1. O₄ScV (Cmcm), substitutional strontium impurity at the scandium site (Sr_Sc), in the growth that favours it most: ML-r2SCAN with HSE06 band edges (remark: further charges may be stable) formation energy with Fermi level in mid gap 1.92 eV
2. AsLu₂O₈V (I4̄m2), (001) face: an ML model of the study of adsorption in HSE06+D4 (starting from r2SCAN's structures) adsorption energy of H by HSE06+D4 -0.36 eV
3. GeS2 (I41/acd), Y on Ge's site: ML-HSE06 (remark: further charges may be stable) transition level above valence band (0/-1) 0.97 eV
4. amorphous Te-Ge-W (32 at.% Ge and 8 at.% W, balance Te): ML-r2SCAN with HSE06's shift (remark: a learned potential made the glass; this method failed a lab check) predicted Tauc gap 0.56 eV
5. amorphous Si48Hf38Mg14 oxide: ML-r2SCAN+rVV10 (remark: a learned potential made the glass) formation energy -3.24 eV/atom
6. Hg₇PbS₁₇Zn₉ (R3̄), (0001) face: ML-r2SCAN+rVV10 ionization energy 5.54 eV
7. solid solution of cadmium in nickel at a temperature of 550 K: ML-r2SCAN free energy of segregation to grain boundaries -0.73 eV
8. film of PdZn on AlSb (110): ML-r2SCAN with HSE06 band edges (remark: this method failed a lab check) electron barrier 0.93 eV
9. amorphous Sb-Ta-Ge (27 at.% Ta and 18 at.% Ge, balance Sb): ML-r2SCAN with HSE06's shift (remark: a learned potential made the glass; this method failed a lab check) predicted Tauc gap 1.22 eV
10. Mo(110) on HfSiO4(101) (zircon structure): ML-r2SCAN+rVV10 with HSE06 band edges electron barrier 2.97 eV
11. Ca₄Hf₃O₁₂Ti (R3̄): ML-r2SCAN static dielectric constant 23.7
12. Nb3Au2 on SiGe(001): ML-r2SCAN with HSE06 band edges (remark: this method failed a lab check) electron barrier 0.58 eV
13. Au₃Ca₃Zn₄ (Pm): ML-r2SCAN phonon-limited resistivity at 300 K 26.7 μΩ cm
14. ZrOsS₄ homobilayer: ML-r2SCAN+rVV10 (remark: this method failed a lab check) work of separation 0.328 J/m²
15. Sr2GdTaO6 (P21/c), at 300 K: ML-r2SCAN isotopically pure lattice thermal conductivity 2.73 W/(m K)
16. amorphous Ni62Fe27B11: ML-r2SCAN (remark: a learned potential made the glass) formation energy 0.01 eV/atom
17. GeIn₂Se (I4̄2d), neutral indium vacancy defect (Vac_In), In-rich: ML-r2SCAN+rVV10 formation energy 2.35 eV
18. orthorhombic SrNbO₃ (010) on a hexagonal SrCuAs (101̄0) substrate: ML-r2SCAN+rVV10 (remark: this method failed a lab check) work of separation 1.26 J/m²
19. rhombohedral KYS₂ (101̄4) on a cubic LaN (100) substrate: ML-r2SCAN+rVV10 (remark: this method failed a lab check) work of separation 0.90 J/m²
20. Ga₂Nb₃NdNiW₉ (Cmmm), Nd/Ga site exchange, charge: 0: ML-r2SCAN energy to exchange two nearby atoms 2.75 eV
21. FrKP₄Pa₂ (P2₁/c): ML-r2SCAN and r2SCAN+rVV10 electronic permittivity 9.4
22. amorphous Hf43Ti38Zr19 oxide: ML-r2SCAN+rVV10 (remark: a learned potential made the glass) formation energy -3.56 eV/atom
23. Sn(100) on LaGaO3(120) (orthorhombic perovskite structure): ML-r2SCAN+rVV10 with HSE06 band edges electron barrier 2.04 eV
24. Ba2MgSb2O8 (C2/m): ML-r2SCAN electronic permittivity 3.33
25. Gd₂MgO₆Ti (P2₁/m): ML-r2SCAN, with HSE06's ε∞ static dielectric constant 26.9
26. cubic GaSb (111)A covered by cubic CaTe (100): ML-r2SCAN+rVV10 with HSE06 band edges valence offset (film less substrate) -1.19 eV
27. amorphous Se-Ge-Sb-Te (29 at.% Ge, 21 at.% Sb and 7 at.% Te, balance Se): ML-r2SCAN+rVV10 (remark: a learned potential made the glass) Young's modulus 25.0 GPa
28. GeLi₃NaO₄ (I4₁/a), substitutional iron impurity at the lithium site (Fe_Li): ML-r2SCAN with HSE06 band edges (remark: further charges may be stable) transition level above valence band (0/-1) 5.55 eV
29. Au3Sb2 (P42/mnm): ML-r2SCAN formation energy 0.06 eV per atom
30. junction between AlGaAs (62.5% Al) and AlAs, strained to GaAs₀.₇₅Sb₀.₂₅ (001): ML-HSE06+SOC (remark: this method failed a lab check) electron barrier from the first layer into the second -0.18 eV
31. Zn (Fm3̄m), isolated Au solute atom: ML-r2SCAN heat of solution from its element -0.14 eV
32. AlS homobilayer: ML-r2SCAN+rVV10 (remark: this method failed a lab check) work of separation 0.225 J/m²